Surrogate-model predictions

Q: What does ML-predicted r2SCAN give for I on the N site paired with a N vacancy in the +1 charge state in bulk hexagonal BN?
A: The activation energy for migration is 5.8 eV.

Q: What does estimated HSE06 give for a missing La atom beside a Lu atom occupying a La site in rhombohedral LaAlO3?
A: The binding energy (positive if they attract) (Fermi level at mid-gap) is 0.02 eV.

Task: estimate the surrogate HSE06 result for As on Si's site next to vanadium (V, which isn't a vacancy) on Si's site in zinc-blende SiGe (F-43m) (an ordered alloy) (remark: shallow levels aren't counted).
Answer: transition level above valence band (+1/0) 0.33 eV

Q: What does ML-estimated HSE06 give for F on O's site next to Ti on Ga's site in crystalline InGaZnO4, with Ga and Zn ordered in rows?
A: The binding energy for all-neutral constituents is -0.38 eV.

Task: estimate the estimated HSE06 result for Cd on Ga's site next to Ti on Ga's site in zinc-blende GaSb.
Answer: binding energy associated with Cd_Ga(-1) + Ti_Ga(+1) → Cd_Ga–Ti_Ga(0) 0.26 eV

Task: estimate the ML-predicted r2SCAN result for vacancy-mediated Be diffusion in TaN (P-6m2) (WC-type, on N's site, paired with a vacancy of N).
Answer: long-range migration barrier 4.49 eV

Q: What does ML-predicted HSE06 give for the O-on-Se substitution and the C-on-Se substitution on neighbouring sites in zinc-blende ZnSe?
A: The binding energy (positive if they attract) (Fermi level at mid-gap) is 0.12 eV.

Task: estimate the surrogate HSE06 result for Ga at an interstitial site immediately neighbouring Li on the Ga sublattice in wurtzite GaN.
Answer: charge-neutral pair binding energy 7.82 eV

Task: estimate the estimated HSE06 result for Ta at a site normally held by Sn paired with the B-on-Sn substitution at nearest-neighbour distance in rutile SnO2 (remark: shallow levels aren't counted).
Answer: energy of the +2/+1 transition above the valence band top 0.2 eV

Q: What does ML-predicted HSE06 give for Pt occupying one Si site and substitutional Ge on the Si site side by side in c-Si (remark: shallow levels aren't counted)?
A: The E(+2/+1) − E_VBM is 0.01 eV.

Q: What does estimated r2SCAN give for Au_int in charge state -1 in SiC (3C)?
A: The migration barrier is 1.77 eV.

Q: What does ML-estimated HSE06 give for a nearest-neighbor pair of interstitial Cu and Ga replacing a Hf atom in HfSiO4 (I41/amd)?
A: The complex binding energy, Ga_Hf(-3) + Cu_i(-1) → Ga_Hf–Cu_i(-4) is 0 eV.

Q: What does estimated HSE06 give for the Zn_Si-O_i complex in low quartz (SiO2)?
A: The binding energy (positive if they attract) (Zn_Si(-2) + O_i(0) → Zn_Si–O_i(-2)) is 0.29 eV.

Task: estimate the surrogate HSE06 result for the La_Si-V_N pair in orthorhombic Si2N2O (remark: shallow levels aren't counted).
Answer: -1/-2 thermodynamic level (from VBM) 4.91 eV

Q: What does ML-predicted HSE06 give for a single Te atom replacing O directly beside the Ti_Al substitutional defect in α-Al2O3?
A: The binding energy (positive if they attract) (Te_O(+1) + Ti_Al(+1) → Te_O–Ti_Al(+2)) is 0.16 eV.

Q: What does ML-estimated HSE06 give for Zn at a site normally held by Mo and C at a site normally held by S on neighbouring sites in bulk 2H-MoS2 (remark: shallow levels aren't counted)?
A: The thermodynamic -1/-2 level above the valence band is 0.86 eV.

Q: What does ML-HSE06 give for Si on Zr's site next to Te on O's site in monoclinic ZrO2?
A: The binding energy (positive if they attract) (Si_Zr(0) + Te_O(+4) → Si_Zr–Te_O(+4)) is 2.64 eV.

Task: estimate the ML-HSE06 result for Se substituting for O next to Se on the O sublattice in β-Ga2O3 (C2/m) (remark: shallow levels aren't counted).
Answer: +2/0 ionization level above the VBM 1.81 eV

Q: What does ML-predicted HSE06 give for one N atom in an interstitial position and the Sr-on-Al substitution on neighbouring sites in wurtzite AlN?
A: The binding energy (positive if they attract) (Sr_Al(-1) + N_i(-1) → Sr_Al–N_i(-2)) is -0.14 eV.

Q: What does ML-HSE06 give for a nearest-neighbor pair of a C_O substitution and C replacing an O atom in wurtzite ZnO (P63mc)?
A: The energy gain upon C_O(0) + C_O(+1) → C_O–C_O(+1) is 2.74 eV.

Task: estimate the ML-predicted HSE06 result for a complex of Li at a site normally held by Hf and an extra H atom between lattice sites at nearest-neighbour separation in ferroelectric orthorhombic HfO2 (remark: shallow levels aren't counted).
Answer: transition level above valence band (0/-2) 1.46 eV

Q: What does surrogate r2SCAN give for diffusing Br interstitials [-1] in AlAs (F-43m) (zinc-blende)?
A: The migration enthalpy is 1.11 eV.

Task: estimate the surrogate HSE06 result for a complex of N occupying one O site and the Ba_La substitutional defect at nearest-neighbour separation in hexagonal La2O3 (P-3m1) (remark: shallow levels aren't counted).
Answer: +3/+1 ionization level above the VBM 1.85 eV

Task: estimate the ML-HSE06 result for Mg at a site normally held by Hf next to B at a site normally held by Hf in HfZrO4 (Pc) (an ordered alloy).
Answer: binding energy (positive if they attract) (B_Hf(-3) + Mg_Hf(-2) → B_Hf–Mg_Hf(-5)) -0.46 eV

Task: estimate the surrogate HSE06 result for Sr on Zn's site next to interstitial Li in zinc-blende ZnTe.
Answer: complex binding energy, Sr_Zn(0) + Li_i(+1) → Sr_Zn–Li_i(+1) 0.15 eV

Task: estimate the estimated r2SCAN result for interstitial F diffusion in Ta (Im-3m) (bcc).
Answer: activation energy for migration 0.73 eV

Q: What does ML-HSE06 give for a complex of La at a Ge site and interstitial F in rutile GeO2?
A: The fixed-charge binding energy for La_Ge(+1) + F_i(0) → La_Ge–F_i(+1) is 1.38 eV.

Q: What does estimated HSE06 give for the 1NN complex of a single O atom replacing C with one I atom in place of a host C atom in C (Fd-3m) (remark: shallow levels aren't counted)?
A: The transition level above valence band (+3/+2) is 0.46 eV.

Q: What does ML-estimated HSE06 give for Nb replacing a Si atom paired with a N interstitial in β-Si3N4?
A: The binding energy of the pair in charge state -1 is 1.9 eV.

Q: What does surrogate HSE06 give for Al at a Ge site next to Re replacing a Ge atom in diamond-cubic Ge (Fd-3m) (remark: shallow levels aren't counted)?
A: The ε(+1/0) − E_V is 0.47 eV.

Task: estimate the surrogate HSE06 result for a vacant Se site paired with an extra, interstitial Na atom in 2H-WSe2 (P63/mmc) (remark: shallow levels aren't counted).
Answer: transition level above valence band (+1/0) 0.66 eV

Q: What does ML-predicted r2SCAN give for vacancy-assisted Ge on Be sites (with V_Be) with charge -2 in BeO (wurtzite)?
A: The migration energy is 2.25 eV.